Surrogate-model predictions

ML-predicted HSE06 predicts that the B_Hf-Na_Hf pair in Hf0.5Zr0.5O2 in hafnia's polar orthorhombic form, with Hf and Zr in alternate (001) planes has a binding energy with pair and constituents neutral of 1.63 eV.
ML-predicted HSE06 predicts that Y on the Si sublattice adjacent to Zr on the Si sublattice in 4H-SiC [P63mc] has a defect-pair binding energy for Y_Si(+1) + Zr_Si(0) → Y_Si–Zr_Si(+1) of 0.06 eV.
estimated HSE06 gives a single Fe interstitial and the H interstitial on neighbouring sites in wurtzite GaN a reaction energy gain for Fe_i(+1) + H_i(-1) → Fe_i–H_i(0) of 1.4 eV.
ML-HSE06 gives a complex of Ag substituting for Hf and a Be interstitial in m-HfO2 a fixed-charge binding energy for Ag_Hf(-3) + Be_i(+2) → Ag_Hf–Be_i(-1) of 2.5 eV.
ML-estimated HSE06 predicts that a single O vacancy with the Cu_i defect as its nearest neighbour in α-Al2O3 has a binding energy associated with v_O(-2) + Cu_i(-1) → v_O–Cu_i(-3) of 2.46 eV.
ML-predicted HSE06 gives the 1NN complex of substitutional La on the Ga site with the As_Ga substitutional defect in ZB GaAs a defect-pair binding energy for As_Ga(0) + La_Ga(0) → As_Ga–La_Ga(0) of 0.27 eV.
surrogate HSE06 predicts that Hf on the Sn site paired with substitutional Na on the Sn sublattice in alpha-SnO [P4/nmm] has a binding energy of the pair in charge state -1 of 0.02 eV.
estimated HSE06 gives substitutional scandium on the zinc sublattice next to a Si_Ga substitution in crystalline InGaZnO4, with Ga and Zn ordered in rows a binding energy for all-neutral constituents of -0.19 eV.
surrogate HSE06 gives Sn replacing a La atom beside C on the O site in hexagonal La2O3 [P-3m1] a binding energy for C_O(0) + Sn_La(+1) → C_O–Sn_La(+1) of 1.64 eV.
estimated HSE06 predicts that substitutional Zn on the O sublattice beside a Cl atom occupying an O site in B4 ZnO has a binding energy of the pair in charge state +3 of -0.58 eV.
estimated HSE06 predicts that interstitial Na next to interstitial Te in ZnTe [F-43m] has a Fermi-level-dependent binding energy at mid-gap of 0.25 eV.
estimated HSE06 gives sodium on the zinc site beside copper substituting for zinc in zinc-blende ZnS [F-43m] a binding energy (attraction positive) for Cu_Zn(0) + Na_Zn(-1) → Cu_Zn–Na_Zn(-1) of 0.22 eV.
surrogate HSE06 gives a Be atom at an interstitial site next to a Fe interstitial in diamond cubic Si [Fd-3m] a binding energy (positive if they attract) (Be_i(0) + Fe_i(0) → Be_i–Fe_i(0)) of 0.63 eV.
estimated HSE06 predicts that Na on Y's site next to Nb on Y's site in cubic Y2O3 [Ia-3] has a charge-conserving binding energy for Na_Y(-2) + Nb_Y(+2) → Na_Y–Nb_Y(0) of 1.3 eV.
ML-predicted HSE06 gives a vacancy on the O site paired with a Na atom at an interstitial site in alpha-quartz SiO2 a binding energy for all-neutral constituents of 1.35 eV.
ML-predicted HSE06 predicts that Na replacing a Zr atom paired with W replacing a Zr atom in monoclinic ZrO2 has a Fermi-level-dependent binding energy at the host's own trapped hole's level of -0.42 eV.